Estimates from a network trained on simulations for materials that may not exist (not simulated directly).

[ML-HSE06 + spin-orbit coupling] junction between In0.3125Al0.375Ga0.3125Sb and AlxGa1−xSb (x = 0.3125) on InP(001) (remark: this method failed a lab check): band offset VBM(In0.3125Al0.375Ga0.3125Sb) − VBM(Al0.3125Ga0.6875Sb) = 0.1 eV
[ML-r²SCAN with HSE06 band edges] B4Se (#166), substitutional N on the Se site (remark: further charges may be stable): ε(0/−1) − E_v = 0.9 eV
[ML-r²SCAN+rVV10] CuPd(110)/Si3N4(10−10) (β-silicon nitride type) interface (remark: this method failed a lab check): interfacial cleavage energy = 2.3 J/m2
[ML-r2SCAN meta-GGA] K2SnS6O21 (01-12) surface (#147): surface energy γ = 0.2 J/m2
[ML-r²SCAN+rVV10 with HSE06 band edges] F-43m InAs(110) on Fm-3m ScN(100): band offset VBM(InAs) − VBM(ScN) = 0.1 eV
[ML-r²SCAN+rVV10 with HSE06 band edges] C13H10Br2FNO (#2), H vacancy (remark: further charges may be stable): ε(0/−1) − E_v = 2.7 eV
[ML-r²SCAN+rVV10] Ni(111) on Sr2TiO4(001) (K2NiF4 structure) (remark: this method failed a lab check): interfacial cleavage energy = 1.1 J/m2
[ML-r2SCAN meta-GGA] sodium chromium fluoride (Na2CrF8) (#2), (111) slab: valence band maximum below the vacuum level = 8.9 eV
[ML-r²SCAN+rVV10] bcc Cr(111)/rhombohedral Bi3Se4(0001) junction (remark: this method failed a lab check): work of separation (WoS) = 2.7 J/m2
[ML-HSE06 hybrid DFT] Mg2Mn5ZnTeO11 (#9): estimated E_gap = 2.1 eV
[ML-HSE06 on a learned potential's paths] Ag3TaTeSe3 (#160), Ag_{i} migration, ion charge: 1, path: the easiest: barrier height for migration = 0.2 eV
[ML-HSE06 + spin-orbit coupling] junction between MgS1−xTex (x = 0.625) and In0.125Al0.0625Ga0.8125Sb on GaSb(001) (remark: this method failed a lab check): band offset CBM(In0.125Al0.0625Ga0.8125Sb) − CBM(MgS0.375Te0.625) = -0.6 eV
[ML-r2SCAN meta-GGA] SnGe5H22C5O2 (010) surface (#2): surface energy γ = 0.0 J/m2
[ML-HSE06 hybrid DFT] a-GeSiSbSe (atomic ratio Ge:Si:Sb:Se = 41:18:8:33) (remark: a learned potential made the glass): estimated energy gap excluding band tails = 1.6 eV
[ML-DFT-LDA] VRhPd2 (Amm2), (111) surface: electron work function = 5.1 eV
[ML-r2SCAN meta-GGA] magnesium mercury zinc telluride (Mg2HgZnTe4) (#31), (110) slab: surface energy γ = 0.2 J/m2